In place of calculations or measurements, all entries below give a machine-learned model's estimate of what the named method would yield. Some random noise has been added.

When a film of Re (0001) on X1 oxyorthosilicate-type La₂SiO₅ (1̄01) with Cl impurities at 2.8e14 cm⁻² at the interface (remark: this method failed a lab check: a work of adhesion's change between two substrates) is treated with surrogate r2SCAN+rVV10, the interfacial work of separation is 0.5 J/m^2.
With the surrogate HSE06 functional, the binding energy Eb for neutral pair from neutral constituents (positive = bound) for Li on Al's site next to interstitial Au in zinc-blende AlAs (F-43m) works out to 2.2 eV.
The table lists the surrogate r2SCAN+rVV10 work of adhesion (energy per area to part the interface into relaxed surfaces, leaving the impurity where the energy is lower) for the Pb (001)/Ti-ended 211 MAX-type Ti₂AlC (0001) boundary decorated with B at a coverage of 1.50 ML (remark: this method has passed no lab check, and failed one on pairs that react) as 1.78 J/m^2.
Surrogate HSE06 predicts the pair binding energy (positive if bound) for neutral defects for a copper interstitial neighboring a vanadium interstitial in zircon (O$_4$SiZr) to be about -0.1 eV.
Evaluating the binding energy (positive if they attract) (between neutral defects) for Sr on Ge's site next to interstitial N in zinc-blende SiGe (F-43m, an ordered alloy) with surrogate HSE06 gives 2.75 eV.
The surrogate HSE06 value of the binding energy (isolated defects minus complex) for neutral defects for the (C(i) + Bi(O)) complex in fluorite CeO2 is 0.2 eV.
Our surrogate HSE06 estimate of the binding energy of the added interstitial for an extra Mo atom between lattice sites held at the MgV complex in Si-I (remark: all defects neutral) is 2.30 eV.
The value we adopt for the surrogate HSE06 binding energy (cost of moving the two defects far apart, all species neutral) of ML WS₂ with O on the S sublattice sitting right next to the C_S substitutional defect is 0.0 eV.
